Machine-learning estimates (not calculations).

Calculations on glassy Ge0.31As0.17Sb0.12Te0.4 with ML-r2SCAN+rVV10 (remark: a learned potential made the glass) yield a density of 5.5 g/cm³.